{"formula": "C11Cu9Cl2N3O4", "sg": "P-1", "xc": "ML-DFT-HSE06", "predicted band gap Eg [eV]": 1.52}